Estimates for ideal, clean interfaces

{"compound": "V3Ge(100) (Pm-3n)/Pt2Ge(10-11) (P-62m) junction", "method": "surrogate r2SCAN+rVV10", "ideal work of separation [J/m^2]": 4.4}
{"compound": "Im-3m Cr(100) on Pm-3m NbIr3(100)", "method": "surrogate r2SCAN+rVV10", "ideal work of separation [J/m^2]": 5.12}
{"compound": "Ta5N6(0001) (P6_3/mcm)/NiTe2(0001) (P-3m1) junction", "method": "surrogate r2SCAN+rVV10", "ideal work of separation [J/m^2]": 2.1}
{"compound": "SrCaGe(001) (Pnma)/Sr2Ge(001) (Pnma) junction", "method": "surrogate r2SCAN+rVV10", "ideal work of separation [J/m^2]": 1.39}
{"compound": "Ca3BiN(100) (Pm-3m)/LuN(100) (Fm-3m) junction", "method": "surrogate r2SCAN+rVV10", "ideal work of separation [J/m^2]": 1.09}
{"compound": "RhSi(110) (P2_13)/Ni3Sn4(001) (C2/m) junction", "method": "surrogate r2SCAN+rVV10", "ideal work of separation [J/m^2]": 2.22}
{"compound": "Be(0001) (P6_3/mmc)/BaTe3(001) (P-42_1m) junction", "method": "surrogate r2SCAN+rVV10", "remark": "this method failed a lab check: work of separation", "ideal work of separation [J/m^2]": 0.63}
{"compound": "MgPdF6(01-12) (R-3)/TiO2(110) (P4_2/mnm) junction", "method": "surrogate r2SCAN+rVV10", "ideal work of separation [J/m^2]": 0.35}
{"compound": "Y3Ge5(010) (Fdd2)/BaAg5(10-10) (P6/mmm) junction", "method": "surrogate r2SCAN+rVV10", "ideal work of separation [J/m^2]": 1.51}
{"compound": "P63/mmc Ti3Al(10-10) on Fm-3m NiSi2(110)", "method": "surrogate r2SCAN+rVV10", "ideal work of separation [J/m^2]": 3.42}
{"compound": "HoRh(111) (Pm-3m)/Th(111) (Fm-3m) junction", "method": "surrogate r2SCAN+rVV10", "ideal work of separation [J/m^2]": 3.22}
{"compound": "Ti8C5(01-12) (R-3m)/LuMg(100) (Pm-3m) junction", "method": "surrogate r2SCAN+rVV10", "ideal work of separation [J/m^2]": 2.25}
{"compound": "ZrSi(010) (Cmcm)/NaCl(100) (Fm-3m) junction", "method": "surrogate r2SCAN+rVV10", "remark": "this method failed a lab check: work of separation", "ideal work of separation [J/m^2]": 0.57}
{"compound": "V(110) (Im-3m)/NdOCl(001) (P4/nmm) junction", "method": "surrogate r2SCAN+rVV10", "remark": "this method failed a lab check: work of separation", "ideal work of separation [J/m^2]": 0.86}
{"compound": "InTe(111) (Fm-3m)/Si3N4(0001) (P6_3/m) junction", "method": "surrogate r2SCAN+rVV10", "remark": "this method failed a lab check: work of separation", "ideal work of separation [J/m^2]": 2.02}
{"compound": "La(100) (Fm-3m)/ZrIr3(100) (Pm-3m) junction", "method": "surrogate r2SCAN+rVV10", "ideal work of separation [J/m^2]": 4.39}
{"compound": "ZnTiO3(0001) (R-3)/SrCaGe(100) (Pnma) junction", "method": "surrogate r2SCAN+rVV10", "ideal work of separation [J/m^2]": 2.16}
{"compound": "R-3m SrSn2As2(0001) on R-3 YI3(0001)", "method": "surrogate r2SCAN+rVV10", "remark": "this method failed a lab check: work of separation", "ideal work of separation [J/m^2]": 0.27}
{"compound": "Ti3SiC2(10-12) (P6_3/mmc)/HfB2(10-11) (P6/mmm) junction", "method": "surrogate r2SCAN+rVV10", "ideal work of separation [J/m^2]": 3.96}
{"compound": "Fm-3m KF(100) on P-3c1 Mg4Nb2O9(0001)", "method": "surrogate r2SCAN+rVV10", "ideal work of separation [J/m^2]": 0.88}
{"compound": "InVO4(010) (Cmcm)/Sr2Ta2O7(010) (Cmcm) junction", "method": "surrogate r2SCAN+rVV10", "ideal work of separation [J/m^2]": 0.71}
{"compound": "SrHg(110) (Pm-3m)/K2O(111) (Fm-3m) junction", "method": "surrogate r2SCAN+rVV10", "remark": "this method failed a lab check: work of separation", "ideal work of separation [J/m^2]": 0.56}
{"compound": "NbB(010) (Cmcm)/Sc3InN(111) (Pm-3m) junction", "method": "surrogate r2SCAN+rVV10", "ideal work of separation [J/m^2]": 3.45}
{"compound": "Pnnm Pd2B(101) on Fm-3m InTe(111)", "method": "surrogate r2SCAN+rVV10", "ideal work of separation [J/m^2]": 1.65}
{"compound": "Nd2O2Se(01-11) (P-3m1)/ZnCl2(100) (Pna2_1) junction", "method": "surrogate r2SCAN+rVV10", "ideal work of separation [J/m^2]": 0.87}
{"compound": "Fm-3m ScSb(100) on R-3m RbSmS2(0001)", "method": "surrogate r2SCAN+rVV10", "remark": "this method failed a lab check: work of separation", "ideal work of separation [J/m^2]": 0.24}
{"compound": "Pt2Si(100) (I4/mmm)/Al(100) (Fm-3m) junction", "method": "surrogate r2SCAN+rVV10", "ideal work of separation [J/m^2]": 3.18}
{"compound": "CoGe2(110) (Cmce)/Ti2O(01-11) (P-3m1) junction", "method": "surrogate r2SCAN+rVV10", "ideal work of separation [J/m^2]": 3.45}
{"compound": "PdSi(111) (Pnma)/GaSe(0001) (P6_3/mmc) junction", "method": "surrogate r2SCAN+rVV10", "remark": "this method failed a lab check: work of separation", "ideal work of separation [J/m^2]": 0.63}
{"compound": "HoRh(100) (Pm-3m)/InSe(0001) (R3m) junction", "method": "surrogate r2SCAN+rVV10", "remark": "this method failed a lab check: work of separation", "ideal work of separation [J/m^2]": 1.86}
{"compound": "Pt(100) (Fm-3m)/LiBr(100) (Fm-3m) junction", "method": "surrogate r2SCAN+rVV10", "remark": "this method failed a lab check: work of separation", "ideal work of separation [J/m^2]": 0.75}
{"compound": "Li(110) on tungsten carbide-type TaN(10−10)", "method": "surrogate r2SCAN+rVV10", "remark": "this method has passed no lab check, and failed one on pairs that react", "ideal work of separation [J/m^2]": 2.1}